Machine-learning estimates, not calculations

{"compound": "zinc blende indium(III) phosphide", "space_group": "F-43m", "system": "I_P-Na_i associate", "method": "ML-HSE06", "remark": "shallow levels aren't counted", "(+/3+) transition level below the conduction band [eV]": 0.46}
{"compound": "β-gallium(III) oxide", "space_group": "C2/m", "system": "W_Ga-Mn_i associate", "method": "surrogate HSE06", "remark": "shallow levels aren't counted", "(2+/3+) triple donor level below the conduction band [eV]": 2.11}
{"compound": "wurtzite AlN", "space_group": "P63mc", "system": "Hf on Al's site next to P on N's site", "method": "ML-estimated HSE06", "remark": "shallow levels aren't counted", "(2+/3+) triple donor level below the conduction band [eV]": 5.41}
{"compound": "monoclinic HfO2", "space_group": "P21/c", "system": "K on Hf's site next to interstitial O", "method": "ML-predicted HSE06", "remark": "shallow levels aren't counted", "(-/0) acceptor level below the conduction band [eV]": 4.44}
{"compound": "rutile stannic oxide", "system": "Ti_Sn-Y_Sn associate", "method": "estimated HSE06", "remark": "shallow levels aren't counted", "(+/2+) double donor level below the conduction band [eV]": 2.81}
{"compound": "cubic diamond (C)", "system": "substitutional Mn complexed with substitutional Sn", "method": "ML-predicted HSE06", "remark": "shallow levels aren't counted", "(-/0) acceptor level below the conduction band [eV]": 1.45}
{"compound": "C-type scandia", "system": "Ga_Sc-H_i associate", "method": "ML-HSE06", "remark": "shallow levels aren't counted", "(3-/-) transition level below the conduction band [eV]": 0.09}
{"compound": "cubic indium(III) oxide", "system": "Cu_In-H_i associate", "method": "estimated HSE06", "remark": "shallow levels aren't counted", "donor ionization energy (0/+) [eV]": 1.78}
{"compound": "quartz (silicon dioxide)", "space_group": "P3221", "system": "Te_O-Cr_i associate", "method": "surrogate HSE06", "remark": "shallow levels aren't counted", "(2+/3+) triple donor level below the conduction band [eV]": 7.77}
{"compound": "rutile titania", "space_group": "P42/mnm", "system": "La_Ti-Li_Ti associate", "method": "ML-predicted HSE06", "remark": "shallow levels aren't counted", "(4-/2-) transition level below the conduction band [eV]": 2.32}
{"compound": "h-boron nitride", "system": "B_N-Mn_B associate", "method": "ML-estimated HSE06", "remark": "shallow levels aren't counted", "(2-/-) double acceptor level below the conduction band [eV]": 0.65}
{"compound": "beta-Si3N4", "space_group": "P63/m", "system": "Na on Si's site next to interstitial Mn", "method": "surrogate HSE06", "remark": "shallow levels aren't counted", "(2-/-) double acceptor level below the conduction band [eV]": 2.96}
{"compound": "wurtzite beryllia", "space_group": "P63mc", "system": "Hf_Be-Co_i associate", "method": "ML-HSE06", "remark": "shallow levels aren't counted", "donor ionization energy (0/+) [eV]": 2.67}